According to ML-DFT-r2SCAN, monoclinic HfAl$_2$Si$_9$O$_{17}$ (C2/m) has a F$_{vib}$ including zero-point energy at 50 K of 94 meV atom⁻¹. At the ML-DFT-r2SCAN level, NNbO4 (I41md) shows a F$_{vib}$ including zero-point energy at 50 K of 84 meV atom⁻¹. At the ML-r2SCAN+U level, tetragonal MgMnGeO$_4$ (P4$_1$22) shows a F$_{vib}$ including zero-point energy at 50 K of 72 meV atom⁻¹. At the ML-DFT-r2SCAN level, orthorhombic K$_2$ZnAu$_4$O$_4$ (Ibam) shows a F$_{vib}$ including zero-point energy at 50 K of 41 meV atom⁻¹.